Surrogate-model predictions

- ferroelectric orthorhombic HfO2, Li_Hf substitutional defect as a nearest neighbour of substitutional N on the O site: estimated HSE06 (remark: shallow levels aren't counted) transition level above valence band (-3/-4) 2.89 eV
- tetragonal GeO2, C at an O site next to N in place of one O atom: ML-estimated HSE06 binding energy when E_F lies at the valence band's top 0.4 eV
- InGaZnO4 (P2/m), K_Zn-Si_Ga complex, an ordered alloy: ML-estimated HSE06 stabilization energy of the pair in K_Zn(+1) + Si_Ga(+1) → K_Zn–Si_Ga(+2) 0.19 eV
- rutile SnO2, C on O's site next to a vacancy of O: ML-predicted HSE06 binding energy with the Fermi level at the valence band's top -2.96 eV
- β-Si3N4, B_Si-C_Si complex: ML-HSE06 equilibrium binding energy at the valence band's top 0.91 eV
- SiGe, ordered as zinc blende (the real alloy is random), K substituting for Ge next to substitutional Ga on the Si site: surrogate HSE06 binding energy when E_F lies at the valence band's top 0.92 eV
- B1 MgO, first-neighbour pair formed by the Be_i defect and a vacant Mg site: ML-predicted HSE06 pair binding energy for a Fermi level at mid-gap 3.72 eV
- cubic Y2O3 (Ia-3), complex of interstitial Be and the C interstitial at nearest-neighbour separation: estimated HSE06 (remark: shallow levels aren't counted) +6/+4 charge-state transition energy above the VBM 1.88 eV
- β-Ga2O3, Ni on Ga's site next to Sc on Ga's site: ML-predicted HSE06 (remark: shallow levels aren't counted) CBM-referenced depth of ε(+1/0) 3.1 eV
- wurtzite GaN, Se_N substitutional defect adjacent to interstitial Mn: ML-estimated HSE06 (remark: shallow levels aren't counted) location of ε(+4/+3) above the valence band edge 0.18 eV
- c-Si, vacancy left by a missing Si atom immediately neighbouring one Na atom in an interstitial position: ML-estimated HSE06 (remark: shallow levels aren't counted) (-1/-2) level measured from the valence band maximum 1 eV
- bixbyite In2O3, nearest-neighbor pair of a nickel interstitial and a B_In substitution: estimated HSE06 binding energy of the +2 complex 1.04 eV
- alpha-Al2O3, Fe_Al-O_i complex: ML-HSE06 (remark: shallow levels aren't counted) +1/0 thermodynamic level below the CBM 6.73 eV
- monoclinic ZrO2, Ca on Zr's site next to a vacancy of Zr: ML-estimated HSE06 binding energy for Ca_Zr(0) + v_Zr(0) → Ca_Zr–v_Zr(0) 1.23 eV
- 4H-SiC, Ga substituting for Si beside a Ga atom occupying a C site: ML-estimated HSE06 binding energy (positive if they attract) (between neutral defects) 1.41 eV
- CaF2 (Fm-3m), Al_Ca substitution paired with an O_F substitution: ML-predicted HSE06 binding energy of the +1 complex 0.55 eV